Estimated by a model fitted to DFT

P4/mbm Mo3B2(201) on Im-3m Fe(100) by ML-estimated r2SCAN+rVV10 -> work of separation (WoS) 4.33 J/m²
FeCo(110) [Pm-3m] grown on BaNbO3(110) [Pm-3m] by ML-estimated r2SCAN+rVV10 -> work of separation (WoS) 2.21 J/m²
TlBr(100) [Pm-3m] grown on LaOF(100) [P4/nmm] by ML-estimated r2SCAN+rVV10 -> work of separation (WoS) 0.57 J/m²
Ti(0001) coating on MgF2(101) by ML-estimated r2SCAN+rVV10 (remark: this method failed a lab check: a work of adhesion's change between two substrates) -> interfacial cleavage energy 1.16 J/m²
Mo2B(211) [I4/mcm] grown on Ta(110) [Im-3m] by ML-estimated r2SCAN+rVV10 -> work of separation (WoS) 5.71 J/m²
P6/mmm ThIr5(11-21) on I4/mmm La2O2Te(101) by ML-estimated r2SCAN+rVV10 (remark: this method failed a lab check: work of separation) -> work of separation (WoS) 1.78 J/m²
ZnS(0001)B [P63mc] grown on NaLuS2(0001) [R-3m] by ML-estimated r2SCAN+rVV10 -> work of separation (WoS) 0.36 J/m²
NbGa3(112) [I4/mmm] grown on HoAs(100) [Fm-3m] by ML-estimated r2SCAN+rVV10 -> work of separation (WoS) 1.51 J/m²
CuInSe2(101) [I-42d] grown on CaCl2(100) [Pnnm] by ML-estimated r2SCAN+rVV10 -> work of separation (WoS) 0.42 J/m²
SiTe2(0001) [P-3m1] grown on Ca3AsN(100) [Pnma] by ML-estimated r2SCAN+rVV10 (remark: this method failed a lab check: work of separation) -> work of separation (WoS) 0.87 J/m²
ZrNi3(10-10) [P63/mmc] grown on ThSe(100) [Fm-3m] by ML-estimated r2SCAN+rVV10 -> work of separation (WoS) 2.65 J/m²
P-6m2 LiPd(10-11) on C2/c MgGeO3(110) by ML-estimated r2SCAN+rVV10 (remark: this method failed a lab check: work of separation) -> work of separation (WoS) 1.27 J/m²